These calculated values have been blurred a little, so none is exact

crystal  case  functional  remark  result
zinc-blende GaAs  nearest-neighbour pair of the Ga vacancy and substitutional As on the Ga site  approximate HSE06  As_Ga–v_Ga(+1) can rearrange into a lower defect; As_Ga–v_Ga can rearrange into a lower defect; v_Ga can rearrange into a lower defect  binding energy of the +1 complex 1.29 eV
La2O3  Cu on interstitial sites, q = +2, hexagonal, unpaired electrons: 1  approximate r2SCAN  The lowest form's or the saddle's largest moves, in the smaller cell and then in HSE06, add up to over 0.8 Å, so HSE06's value is less sure  energy barrier for diffusion (excluding formation) (within the (0 0 1) plane) 0.08 eV
bixbyite Y2O3  nearest-neighbour pair of F at a site normally held by O and an interstitial H atom  approximate HSE06  -  +2/0 level, VBM-referenced 3.35 eV
monoclinic Ga2O3  nearest-neighbor pair of an In_Ga substitution and Fe in place of one Ga atom  approximate HSE06  -  binding energy (positive if they attract) (Fermi level at the host's own trapped hole's level) 0.25 eV